Machine-learning estimates, not calculations

* Pb(111) on GeO2(100) (rutile type): estimated r2SCAN+rVV10 (remark: this method failed a lab check: a work of adhesion's change between two substrates) work of separation W_sep 0.5 J/m^2
* FeNi(001)/HfS3(001) interface: estimated r2SCAN+rVV10 (remark: this method failed a lab check: work of separation) work of separation W_sep 2.6 J/m^2
* FeS2(100)/BaZrO3(100) interface: estimated r2SCAN+rVV10 work of separation W_sep 0.6 J/m^2
* ZnV2O6(201)/BaZnOS(010) interface: estimated r2SCAN+rVV10 work of separation W_sep 0.7 J/m^2
* Ni3B(011)/MgNb2O6(110) interface: estimated r2SCAN+rVV10 (remark: this method failed a lab check: work of separation) work of separation W_sep 1.7 J/m^2
* SmSF(001)/Ga2AsP(112) [zincblende (110)] interface: estimated r2SCAN+rVV10 work of separation W_sep 0.5 J/m^2
* PbTe(100)/KZnF3(100) interface: estimated r2SCAN+rVV10 work of separation W_sep 0.5 J/m^2
* Ru(0001) on HfGeO4(112) (scheelite structure): estimated r2SCAN+rVV10 (remark: this method failed a lab check: a work of adhesion's change between two substrates) work of separation W_sep 2.1 J/m^2
* CuAu3(100)/YB2(11-20) interface: estimated r2SCAN+rVV10 work of separation W_sep 3.2 J/m^2
* Pm-3m MgAu(100) on I4/mcm Ni2B(211): estimated r2SCAN+rVV10 work of separation W_sep 3.2 J/m^2
* WSi2(110)/RhTe(10-11) interface: estimated r2SCAN+rVV10 work of separation W_sep 3 J/m^2
* Pnnm CrB4(100) on Fm-3m Pt(100): estimated r2SCAN+rVV10 work of separation W_sep 5.2 J/m^2
* Fd-3m HfMo2(110) on Fm-3m InTe(110): estimated r2SCAN+rVV10 work of separation W_sep 2.8 J/m^2
* Pnma Ni3B(010) on P63mc AlN(10-10): estimated r2SCAN+rVV10 (remark: this method failed a lab check: work of separation) work of separation W_sep 2.8 J/m^2
* Fe2B(001)/LaPd3(111) interface: estimated r2SCAN+rVV10 work of separation W_sep 2.9 J/m^2
* InNbO4(010)/Sc2O3(100) interface: estimated r2SCAN+rVV10 work of separation W_sep 1.4 J/m^2